Estimated by a model fitted to DFT

Formula; Space group; System; Method; Remark; Result
hafnia (HfO₂); Pca2₁, #29; Cu-on-Hf substitution neighboring a P-on-O substitution (CuHf–PO); ML-estimated hybrid DFT (HSE06); shallow levels aren't counted; (0/2-) charge transition level below the CBM 2.89 eV
4H-SiC; P63mc; Nb on C's site next to vanadium (V, which isn't a vacancy) on Si's site; ML-estimated hybrid DFT (HSE06); -; binding energy E_b (energy cost of separating the pair) for n-type limit, E_F = E_c 0.96 eV